Estimates, from a fitted model

For each compound: ML-estimated E_g [eV]; ML-estimated static dielectric constant ε_s
Ba2La2NiS12Te2: 1.8, 15
Mg2TiSe4: 1.1, 20
AgKSe3Sn: 1.6, 11
Sr3Se3BrO8: 4.3, 9
La1.5Pr0.5VNiO6: 1.0, 23
Na2O8P3: 7.1, 5.7
TlPb0.8Hg0.2I3: 2.1, 23
AgCeS2: 1.7, 18
O7SeWZn2: 4.4, 9
CuSi0.9Ge0.1O3: 3.4, 5.4
Dy2MnNiO6: 1.6, 17
BaCuS7Y3: 2.0, 14
O0.105PbS0.15Se0.245Te0.5: 0.42, 230
FeK5O4: 2.2, 9
Cu2MgO2S2Sr2: 2.8, 16
Ge2Ru: 0.36, 43
AsPbSe3: 1.2, 44
I-42m In2Se3TeZn: 1.7, 11
Cmcm C6Cl2O11: 7.1, 3.4
Eu0.95Ba0.05Ga2Se4: 2.2, 10
BaAgAs0.6P0.4: 0.9, 21
Al0.68Ga0.32P: 2.4, 10
Rb0.7Cs0.3F: 9.9, 7.0
LiO2P: 6.3, 5.8
I6Mo3O30Sc2Zn3: 3.3, 14
CdCu2Se4Sr: 1.2, 14
Rb1.97K0.03WS4: 2.6, 7.9
AgAlCd2S4: 2.6, 8
Cu1.69Ag0.31ZnSnS4: 1.5, 11
I4/mmm O5S2Sc2Sn2Sr3: 2.5, 23
K6Ta0.4Nb3.6S25: 2.0, 9
Ba2HoO6Ta: 4.5, 34